## amorphous tin boron aluminum oxide (Sn<sub>0.81</sub>B<sub>0.14</sub>Al<sub>0.05</sub>O<sub>1.905</sub>)
ML-r2SCAN+rVV10 results
remark: a learned potential made the glass
mass density: 6.04 g/cm^3

## amorphous Co65Mg35 oxide
ML-r2SCAN+rVV10 results
remark: a learned potential made the glass
mass density: 4.69 g/cm^3

## amorphous Zr-Zn (12 at.% Zn, balance Zr)
ML-r²SCAN results
remark: a learned potential made the glass
mass density: 6.60 g/cm^3

## amorphous zirconium aluminum titanium oxide (Al/(Zr+Al+Ti) = 0.16, Ti/(Zr+Al+Ti) = 0.14)
ML-r2SCAN+rVV10 results
remark: a learned potential made the glass
mass density: 5.01 g/cm^3

## amorphous Co-Ni-Mg (34 at.% Ni and 7 at.% Mg, balance Co)
ML-r²SCAN results
remark: a learned potential made the glass
mass density: 8.29 g/cm^3

## amorphous As19Si7Ga74
ML-r2SCAN+rVV10 results
remark: a learned potential made the glass
mass density: 5.37 g/cm^3

## amorphous magnesium tin aluminum oxide (Sn/(Mg+Sn+Al) = 0.2, Al/(Mg+Sn+Al) = 0.12)
ML-r2SCAN+rVV10 results
remark: a learned potential made the glass
mass density: 4.06 g/cm^3

## amorphous Te-Se-S-Sb (26 at.% Se, 24 at.% S and 18 at.% Sb, balance Te)
ML-r2SCAN+rVV10 results
remark: a learned potential made the glass
mass density: 4.85 g/cm^3

## amorphous Se-Sb-Si (26 at.% Sb and 9 at.% Si, balance Se)
ML-r2SCAN+rVV10 results
remark: a learned potential made the glass
mass density: 4.64 g/cm^3

## amorphous Si62Hf38 oxynitride with 6% N
ML-r2SCAN+rVV10 results
remark: a learned potential made the glass
mass density: 4.81 g/cm^3

## amorphous S-Sb-Ge (37 at.% Sb and 18 at.% Ge, balance S)
ML-r2SCAN+rVV10 results
remark: a learned potential made the glass
mass density: 4.32 g/cm^3

## amorphous As7Te93
ML-r2SCAN+rVV10 results
remark: a learned potential made the glass
mass density: 5.70 g/cm^3

## amorphous Fe-Sc-Si (15 at.% Sc and 5 at.% Si, balance Fe)
ML-r²SCAN results
remark: a learned potential made the glass
mass density: 6.49 g/cm^3

## amorphous Te-Ge-Sb (14 at.% Ge and 8 at.% Sb, balance Te)
ML-r2SCAN+rVV10 results
remark: a learned potential made the glass
mass density: 5.60 g/cm^3

## amorphous Ge43Sb6S51
ML-r2SCAN+rVV10 results
remark: a learned potential made the glass
mass density: 3.72 g/cm^3

## amorphous Zn84P16 oxide
ML-r2SCAN+rVV10 results
remark: a learned potential made the glass
mass density: 4.91 g/cm^3